Predictions of a model fitted to DFT (not first-principles results):

crystal  space group  case  method  tunnelling percent of conductivity
Nb₂MnO₆  Cc  T = 300 K  ML-r²SCAN  18.8
TiAu₂Ag₂S₄  I4̄2m  T = 300 K  ML-r²SCAN  29.6
ScCuSe₂  C2/m  T = 300 K  ML-r²SCAN  6.1
BaPtB₂O₆  R3̄  T = 300 K  ML-r²SCAN  2.7
Cs3Ba2Sr2Ca2Ag3F18  P-3m1  at 300 K  ML-r²SCAN  43.8
ThNa₂Rb₂O₄  C2/m  T = 300 K  ML-r²SCAN  6.7
SrGe(AlO3)2  R-3  at 300 K  ML-r²SCAN  3.4
Fe₄MnMgO₈  F4̄3m  T = 300 K  ML-r2SCAN+U  2.9
MnSrRaO₃  Pnma  T = 300 K  ML-r2SCAN+rVV10  13.1
CdSeO₄  Cmcm  T = 300 K  ML-r²SCAN  10.3
BeGeSb2  I-42d  at 300 K  ML-r2SCAN+rVV10  0.2
TlLaSr₃O₆  Ima2  T = 300 K  ML-r²SCAN  23.4
CuZrTeSO₇  P31c  T = 300 K  ML-r²SCAN  23.0
RuV3O9  P-1  at 300 K  ML-r²SCAN  8.7
CrAlLa₂O₆  P2₁/c  T = 300 K  ML-r2SCAN+U  10.1
Sr₃BaTe₄  Amm2  T = 300 K  ML-r2SCAN+rVV10  2.8
Ni₃Fe₂Se₆O₁₈  R3̄c  T = 300 K  ML-r²SCAN  10.8
Fe₃K₂S₄  Fddd  T = 300 K  ML-r²SCAN  12.9
MnCO₃  P2/c  T = 300 K  ML-r2SCAN+U  9.8
Pd₇LaLi₇F₃₁  C2/m  T = 300 K  ML-r²SCAN  29.0
CaBaSe₂  P4/mmm  T = 300 K  ML-r2SCAN+rVV10  3.5
CeKRbCl₆  Pnma  T = 300 K  ML-r2SCAN+rVV10  42.2
Ni4InGaO7  P63/mmc  at 300 K  ML-r²SCAN  2.0
Ta29AsN50  Cm  at 300 K  ML-r²SCAN  8.5
NiZn₇BeMg₇O₁₆  C222₁  T = 300 K  ML-r²SCAN  2.6
double perovskite WZnCa₂O₆  -  T = 300 K  ML-r²SCAN  15.9
EuLa₂S₄  I4̄2d  T = 300 K  ML-r²SCAN  9.9
TiWPdO₆  R3̄  T = 300 K  ML-r²SCAN  6.9
NiCuGa₂F₁₀  C2  T = 300 K  ML-r2SCAN+U  13.6
Na₄OI₂  I4/mmm  T = 300 K  ML-r²SCAN  10.7
IrNd₂NaO₆  P2₁  T = 300 K  ML-r2SCAN+U  11.3